Note: every value here is a machine-learned estimate of the named method's result; none was calculated or measured. Some random noise has been added.

The surrogate HSE06 number for the trap binding energy (last interstitial only, all species neutral, positive if trapped) of a complex of one vacancy and three Se on adjoining lattice sites in Si with the Ag interstitial attached is 2.87 eV.
For reference, the surrogate HSE06 binding energy (neutral pair relative to its separate neutral parts, positive if bound) for a complex of Li at an interstitial site and substitutional Ga on the Ge site at nearest-neighbour separation in Ge (Fd-3m) is 1.3 eV.
If you need the pair binding energy (neutral charge states, negative if unbound) for a single Sn atom replacing Al next to an interstitial vanadium atom in α-Al2O3, surrogate HSE06 gives 0.42 eV.
With exchange and correlation described by surrogate HSE06, the overall binding energy for the vacancy-centred PSi3V cluster in germanium (remark: all defects neutral) is 1.1 eV.
With exchange and correlation described by surrogate HSE06, the pairwise binding energy for the Si vacancy and Sn on the Zr sublattice in adjacent positions in the ZrSiO4 (I41/amd) lattice (remark: all defects neutral) is 0.4 eV.
